In3Rh2Ni (P4/mmm) / ML-r2SCAN / shear modulus 54 GPa
Na2SbAsO6 (R3) / ML-r²SCAN+rVV10 / formation energy -1.8 eV per atom
CoFe3Nb2Li2P4 (P-42m), (101) slab / ML-r2SCAN / work function 3.7 eV
MnCaTe2 (R-3m), F on the Te site / ML-r²SCAN+rVV10 with HSE06 band edges (remark: further charges may be stable) / transition level above valence band (0/-1) 1.5 eV
Gd4N2Se3 (C2/m) / ML-r2SCAN / estimated band gap 1.7 eV
amorphous Ta19S49Te32 / ML-r²SCAN+rVV10 (remark: a learned potential made the glass) / formation energy -0.4 eV/atom
Al3Pd5 (Cmmm), (201) slab / an ML model of the study of adsorption in HSE06 (starting from r²SCAN's structures) / adsorption energy of CO by HSE06 -1.0 eV
K2Li2NpS4 (C2/m) / ML-r2SCAN / formation energy -1.7 eV per atom